# Output of a DFT surrogate for known or invented materials (not calculations)

ML-HSE06 hybrid DFT run on Ge3TeSe2 in Pnma finished: estimated E_g (direct) = 0.9 eV
ML-r2SCAN meta-GGA run on rhombohedral NdGa₂Sc₉ in R-3m, #166 (remark: 4f moments left out) finished: net spin moment = 0.06 μB/atom
ML-r2SCAN meta-GGA run on tetragonal Sc₂NiPdRh₂ in P4/nmm, #129 finished: minimum plasma energy ħω_p = 3.6 eV
ML-HSE06 hybrid DFT run on hexagonal Y₃BeAlS₇ in P6₃, #173 finished: real part of the refractive index = 2.4
ML-r²SCAN+rVV10 run on tetragonal ZrO₂(001)/tetragonal Ba₂Nb₅O₉(001) finished: minimum interfacial distance = 2.2 Å
ML-r2SCAN meta-GGA run on tetragonal Sc₂AlTaC in P4/mmm, #123 finished: reflectivity (650 nm) = 50 %
ML-r²SCAN with HSE06 band edges run on cubic Ba₃Au₃Bi₄ in I-43d, #220, point defect V_Au, in the growth that favours it most (remark: further charges may be stable) finished: formation energy E_f of the defect with charge -1 for a Fermi level at the top of the valence band = 0.6 eV
ML-r²SCAN+rVV10 run on hexagonal ZrIn₂Ni₉Te₅ in P-6m2, #187 finished: second-order elastic constant C12 = 82 GPa